Machine-learning estimates, not calculations

1. rutile GeO2, interstitial vanadium diffusion, charge state +2: estimated r2SCAN migration barrier 1.15 eV